None of the values below was calculated or measured; each is a machine-learned estimate of what the named method would yield. Some random noise has been added.

This section concerns the Pt(111)-on-Al2SiO5(001) (andalusite structure) interface carrying an amount of B equivalent to 0.88 ML (remark: not checked against measurements), whose relaxed separation work in estimated r2SCAN is 1.3 J/m2.
Estimated r2SCAN+rVV10 puts the relaxed separation work for an interface holding 8.7e14 atoms/cm² of F between Mo(110) and Na2O(111) (antifluorite structure) (remark: this method failed a lab check: a work of adhesion's change between two substrates) at 0.53 J/m2.
The relaxed film-substrate work of separation that estimated r2SCAN assigns to an interface holding H at an areal density of 12.3 nm^-2 between W(110) and Si-ended Ti3SiC2(0001) (312 MAX structure) (remark: not checked against measurements) is 1.58 J/m2.
In estimated r2SCAN+rVV10, the relaxed separation energy per unit area associated with W(110) on Mo-ended Mo2B(001) (CuAl2 structure) with C at a dose of 6.5e14 cm^-2 where the two meet (remark: this method has passed no lab check, and failed one on pairs that react) is about 5.29 J/m2.
Using estimated r2SCAN, we find that the relaxed separation energy per unit area for Zr-ended ZrB2(0001) (aluminium diboride structure) covered first with F at an areal density of 6.4 nm^-2 and then with Ru(0001) (remark: not checked against measurements) is 1.2 J/m².
The estimated r2SCAN result for the relaxed separation work of the Cu(001)/SiO2(101) (α-cristobalite structure) interface after the addition of 3/4 ML of Cl (remark: not checked against measurements) is 0.0 J/m2.
The separation energy per unit area (after relaxation, impurity kept on the side that minimizes the energy) obtained with estimated r2SCAN for the Ta(110)-on-YTaO4(010) (M′-fergusonite structure) interface carrying P at an areal density of 4.7 nm^-2 (remark: not checked against measurements) is 0.2 J/m2.
Evaluating the work of separation (relaxed separated slabs minus the joined interface, per unit area, with the impurity on its preferred side) for the interface between Cd(0001) and litharge-type SnO(001) containing 1.0e15 atoms/cm² of B (remark: not checked against measurements) with estimated r2SCAN gives 0.1 J/m2.
In this work, the relaxed separation work (lower of the values for leaving the impurity on the film or on the substrate) for the interface between Co(0001) and CaF2(111) (fluorite structure) containing 9.2 atoms/nm² of F (remark: not checked against measurements) at the estimated r2SCAN level is 0.43 J/m2.
